Surrogate-model predictions for known or invented materials (not calculations).

With ML-r2SCAN, we obtain for Zr2Mg (space group P4/mmm) (remark: without LO-TO splitting) a top optical phonon of 241 cm⁻¹.
Calculations on Mn2Ga5 on top of Si(111), with Te segregation with ML-r2SCAN yield an interface energy of 1.17 J/m².
Calculations on AlSb(100) with a Pt2B(10-10) overlayer with ML-r2SCAN+rVV10 (remark: this method failed a lab check) yield a work of separation of 2.41 J/m².
With ML-r2SCAN, we obtain for paired Ba-on-Pd and Pd-on-Ba antisites in LiBaPd (space group Pnma, No. 62) (charge: 0) an energy to exchange two nearby atoms of 2.93 eV.